Estimates for ideal, clean interfaces

{"formula": "W₅Si₃ (110) (I4/mcm)/Ni₂Ge (100) (Pnma)", "xc": "ML-predicted r²SCAN+rVV10", "work of separation [J/m²]": 3.8}
{"formula": "ZnWO₄ (010) (wolframite type) with a Pb (111) overlayer", "xc": "ML-predicted r²SCAN+rVV10", "remark": "this method failed a lab check: a work of adhesion's change between two substrates", "work of separation [J/m²]": 0.5}
{"formula": "In (001) (I4/mmm)/W₅Si₃ (101) (I4/mcm)", "xc": "ML-predicted r²SCAN+rVV10", "work of separation [J/m²]": 2.3}
{"formula": "Cmcm TaB(111) on R-3m PdCoO2(01-15)", "xc": "ML-predicted r²SCAN+rVV10", "work of separation [J/m²]": 4}
{"formula": "Ru₅Si₃ (010) (Pbam)/Nb₅Si₃ (100) (I4/mcm)", "xc": "ML-predicted r²SCAN+rVV10", "work of separation [J/m²]": 4.3}
{"formula": "Fm-3m ScAs(100) on P-3m1 TiTe2(0001)", "xc": "ML-predicted r²SCAN+rVV10", "work of separation [J/m²]": 0.4}
{"formula": "Si (100) (Fd3̄m)/HgF₂ (110) (Fm3̄m)", "xc": "ML-predicted r²SCAN+rVV10", "work of separation [J/m²]": 4.3}
{"formula": "N-ended TaN (101̄2) (tungsten carbide structure) with a Sr (111) overlayer", "xc": "ML-predicted r²SCAN+rVV10", "remark": "this method has passed no lab check, and failed one on pairs that react", "work of separation [J/m²]": 2.1}
{"formula": "CaAg (001) (Cmcm)/Ti₅Te₄ (110) (I4/m)", "xc": "ML-predicted r²SCAN+rVV10", "work of separation [J/m²]": 1}
{"formula": "SiO₂ (110) (I4̄2d)/Ca₂V₂O₇ (101) (P1̄)", "xc": "ML-predicted r²SCAN+rVV10", "work of separation [J/m²]": 1.6}
{"formula": "ZrNi₃ (101̄0) (P6₃/mmc)/SrMg (100) (Pm3̄m)", "xc": "ML-predicted r²SCAN+rVV10", "work of separation [J/m²]": 2.8}
{"formula": "R32 Ni3Se2(11-20) on Pmc21 AlInN2(100) [wurtzite (11-20)]", "xc": "ML-predicted r²SCAN+rVV10", "remark": "this method failed a lab check: work of separation", "work of separation [J/m²]": 2.6}
{"formula": "LiGa (110) (Fd3̄m)/TiB₂ (101̄1) (P6/mmm)", "xc": "ML-predicted r²SCAN+rVV10", "work of separation [J/m²]": 2.1}
{"formula": "AlB₂ (0001) (P6/mmm)/Ag (111) (Fm3̄m)", "xc": "ML-predicted r²SCAN+rVV10", "work of separation [J/m²]": 2.3}
{"formula": "Co (110) (Fm3̄m)/La (110) (Fm3̄m)", "xc": "ML-predicted r²SCAN+rVV10", "work of separation [J/m²]": 3.6}
{"formula": "Yb (111) (Fm3̄m)/Ru₇B₃ (0001) (P6₃mc)", "xc": "ML-predicted r²SCAN+rVV10", "work of separation [J/m²]": 3.8}